These notes report only estimates from a machine-learned model of what the named methods would give, not calculations or measurements. Some random noise has been added.

The estimated HSE06 value of the binding energy (positive if they attract) (between neutral defects) for the complex formed by a substitutional Sn impurity and a substitutional Zn impurity in diamond cubic silicon is about 0.4 eV.
According to estimated HSE06, the Eb (> 0 is attractive) for neutral defects for a vacancy of Ge next to Fe on Si's site in zinc-blende SiGe (F-43m, an ordered alloy) equals 1.62 eV.
For the binding energy (positive if they attract) (between neutral defects) of interstitial vanadium neighboring substitutional hafnium in diamond-cubic germanium (Fd-3m, no. 227), estimated HSE06 yields about 1.3 eV.
Based on estimated HSE06, the E_bind for neutral defects (positive if bound) for a strontium–iron defect pair (Sr_Si–Fe_i) in Si is estimated at about 2.2 eV.
In this work, the complex binding energy (positive means attraction) for neutral pair from neutral constituents for the complex formed by Pd in an interstitial position and Au in an interstitial position in zinc-blende SiGe (an ordered alloy) at the estimated HSE06 level is 1.3 eV.
When the antimony–sulfur complex (Sb_Ge–S_i) in α-Ge is treated with estimated HSE06, the pairing energy (neutral defects, positive if bound) is 0.3 eV.
For a complex of one vacancy and three C and one B on adjoining lattice sites in diamond-cubic Ge (Fd-3m) (remark: all defects neutral), estimated HSE06 gives the total cluster binding energy as about 0.56 eV.
According to estimated HSE06, the interstitial binding energy (relative to the existing neutral cluster and a distant neutral interstitial, positive if bound) for the defect in Si-I made by adding the Au_i defect to a complex of one vacancy and three Be on adjoining lattice sites equals 4.4 eV.
For C on Si's site next to interstitial Zn in zinc-blende SiGe (F-43m, an ordered alloy), the binding energy Eb (neutral pair from neutral constituents, energy cost of separating the pair) at the estimated HSE06 level of theory is 0.8 eV.
Evaluating the sequential binding energy (energy with which the preformed neutral cluster holds one further neutral interstitial) for the complex formed when the aluminum interstitial joins a monovacancy with one S substituted in its first shell in germanium with estimated HSE06 gives 4.8 eV.
Note on an extra niobium atom between lattice sites attached to a single Zn4V defect in diamond cubic Si (remark: all defects neutral): binding energy of the added interstitial with estimated HSE06 is about 2.17 eV.
For a system consisting of a substitutional Br dopant next to a substitutional Te dopant (BrSi–TeSi) in Si-I, the estimated HSE06 binding energy (positive if they attract) (between neutral defects) is 2.0 eV.
Based on estimated HSE06, the complex binding energy (positive means attraction) for neutral defects for a Sn-on-Si substitution next to the Sc interstitial (Sn_Si–Sc_i) in zinc-blende Si0.5Ge0.5 (an ordered alloy) is estimated at 0.4 eV.
Method: estimated HSE06; property: incremental binding energy (separate cluster and interstitial minus the combined complex, all neutral); structure: an extra hydrogen atom between lattice sites attached to a vacancy with four Al on neighbouring lattice sites in silicon; value: 1.5 eV.
